Estimated by a model fitted to DFT

- sinoite (Si2N2O), As on Si's site next to Y on Si's site: surrogate HSE06 binding energy (positive if they attract) (Fermi level at the valence band's top) 0.06 eV
- monoclinic ZrO2, nearest-neighbour configuration of a single Zr vacancy and a single Ni interstitial: estimated HSE06 pair binding energy (v_Zr(-2) + Ni_i(+2) → v_Zr–Ni_i(0)) 3.58 eV
- HfZrO4 [Pc], In occupying one Zr site paired with Sc occupying one Hf site at nearest-neighbour distance, an ordered alloy: ML-predicted HSE06 binding energy in the neutral charge state 0.8 eV
- α-quartz GeO2, Mg in place of one Ge atom beside substitutional Lu on the Ge sublattice: ML-predicted HSE06 binding energy (positive if they attract) (Lu_Ge(+1) + Mg_Ge(0) → Lu_Ge–Mg_Ge(+1)) 2.6 eV
- cubic ZnSe, nearest-neighbour pair of one F atom in an interstitial position and Li at a site normally held by Zn: surrogate HSE06 binding energy (Fermi level at mid-gap) -0.2 eV
- cubic Y2O3, single Mg atom replacing Y with Ga occupying one Y site as its nearest neighbour: ML-HSE06 binding energy in the neutral charge state 0.5 eV
- wurtzite ZnO, Ge on Zn's site next to S on O's site: ML-HSE06 neutral complex dissociation energy 0.17 eV
- β-Ga2O3 [C2/m], Ca occupying one Ga site and the Re-on-Ga substitution on neighbouring sites: estimated HSE06 binding energy (positive if they attract) (Fermi level at mid-gap) 0.93 eV
- monoclinic HfO2, Li on Hf's site next to P on O's site: ML-HSE06 binding energy (positive if they attract) (Li_Hf(-3) + P_O(+1) → Li_Hf–P_O(-2)) 1.96 eV
- diamond (C), Mg_C-Na_i complex: estimated HSE06 equilibrium binding energy at the valence band's top 0.82 eV
- antiferrodistortive SrTiO3, Cu interstitial beside Al at a Sr site: surrogate HSE06 energy gain upon Al_Sr(+1) + Cu_i(+1) → Al_Sr–Cu_i(+2) 0.46 eV
- crystalline InGaZnO4, with Ga and Zn ordered in rows, phosphorus atom occupying an indium site beside magnesium replacing an indium atom: ML-predicted HSE06 binding energy with pair and constituents neutral 2.97 eV
- hexagonal GaN, La_Ga-Ti_Ga pair: surrogate HSE06 binding energy (positive if they attract) (Fermi level at mid-gap) 0.26 eV
- zinc-blende ZnS [F-43m], Hf on Zn's site next to Se on S's site: ML-HSE06 binding energy (positive if they attract) (Hf_Zn(0) + Se_S(0) → Hf_Zn–Se_S(0)) 0.28 eV
- α-Al2O3 [R-3c], La on the Al sublattice and the Fe_Al substitutional defect side by side: surrogate HSE06 binding energy of the complex formed via Fe_Al(+1) + La_Al(0) → Fe_Al–La_Al(+1) 0.58 eV
- 2H-WS2, nearest-neighbor pair of substitutional tin on the tungsten sublattice and fluorine in place of one sulfur atom: estimated HSE06 energy gain upon F_S(+1) + Sn_W(-1) → F_S–Sn_W(0) 1.3 eV